Estimates for ideal, clean interfaces

Q: What does estimated r2SCAN+rVV10 give for I4/mcm Hf2Ge(112) on Pnma GdGaO3(110) (remark: this method failed a lab check: work of separation)?
A: The work of separation per unit area is 2.71 J m-2.